Estimates from a network trained on simulations.

Cs2SbBr5 (space group I4mm)
functional: ML-r2SCAN+rVV10 shifted to the HSE06 gap
birefringence at long wavelengths: 0.16

C4H6N4O (space group No. 14)
functional: ML-r2SCAN+rVV10 shifted to the HSE06 gap
birefringence at long wavelengths: 0.3